crystal & symmetry & method & resistivity ρ at 300 K [μΩ·cm] \\
\hline
cubic LuNi$_2$ intermetallic & #227 & ML-DFT-r2SCAN & 19.9 \\
YRu2P2 & I4/mmm & ML-DFT-r2SCAN & 22.3 \\
cubic Ti$_7$AlN$_8$ (titanium aluminum nitride) & #225 & ML-DFT-r2SCAN & 27.1 \\
monoclinic Sc$_2$OsSn intermetallic & #11 & ML-PBEsol with spin–orbit coupling & 66 \\